Estimated by a model fitted to DFT

ML-estimated r²SCAN+rVV10 run on cubic Mo (111)/InSe (0001) (P63/mmc) stack (remark: this method failed a lab check: work of separation) finished: work of separation per unit area = 1.68 J/m²
ML-estimated r²SCAN+rVV10 run on cubic YB12 (110)/cubic RbH (110) stack (remark: this method failed a lab check: work of separation) finished: work of separation per unit area = 1.13 J/m²